Within ML-r²SCAN+rVV10, Sr2ZrSnSe5 (Cmc21) is found to have an estimated bandgap of 0.20 eV.
Within ML-HSE06, Be4H2SCl4 (#141) is found to have an estimated bandgap of 6.26 eV.
Zr4CuTe(101) surface (#124) was studied in ML-r²SCAN, where its electron work function equals 3.47 eV.
Within ML-r²SCAN with HSE06 band edges, Al substituting for Mg (Al(Mg)) in Cu2MgO4 (#88) (remark: further charges may be stable) is found to have a (+/0) defect level above the top of the valence band of 2.06 eV.